Formula  Symmetry  Case  Method  Remark  Result
niobium selenide (Nb$_3$Se$_2$)  R32  -  ML-DFT-r2SCAN  -  estimated band gap 0.00 eV
CsTa3O7(O2)  C2/m  -  ML-DFT-HSE06  -  estimated band gap 4.22 eV
intermetallic TbPtGa$_5$  P4/mmm  -  ML-DFT-r2SCAN  -  shear modulus μ 45.4 GPa
intermetallic NiAu$_2$(411) surface  I4/mmm  -  ML-RPBE  -  Cl adsorption energy (RPBE) -0.52 eV
Ga(001) contact to trigonal La$_2$O$_3$(0001)  -  -  ML-r2SCAN+rVV10 with HSE06 band edges  this method failed a lab check  Schottky barrier to the conduction band 1.97 eV
MgCu$_2$SiMo$_5$S$_{20}$  I-42m  -  ML-DD-r2SCANH with spin-orbit coupling  -  estimated band gap 1.62 eV
CuAuIn2S4  Fmm2  As on S's site, in the growth that favours it most  ML-r2SCAN with HSE06 band edges  further charges may be stable  ΔH$_f$ (E$_F$ = E$_{VBM}$ + E$_g$/2) 1.19 eV
HfGeTe$_4$(010)/Ba$_2$NF(10-14) interface  -  -  ML-r2SCAN+rVV10  this method failed a lab check  separation work 0.65 J/m2
LaRh$_2$(100)/HfO$_2$(010) (Pbca) interface  -  -  ML-r2SCAN+rVV10  this method failed a lab check  separation work 2.35 J/m2
Sr$_3$Sc$_2$Mn$_2$CdAs$_2$O$_6$  P1  -  ML-DFT-r2SCAN  -  estimated band gap 1.10 eV
Zr2NiRhCu2Al2  P-4m2  -  ML-DFT-r2SCAN  -  unscreened plasma frequency 3.53 eV
Hg0.1875Cd0.8125S/In0.0625Al0.9375As on AlAs0.55Sb0.45(001)  -  -  ML-HSE06 with spin–orbit coupling  this method failed a lab check  barrier height for holes going from Hg$_{0.1875}$Cd$_{0.8125}$S to In$_{0.0625}$Al$_{0.9375}$As -0.92 eV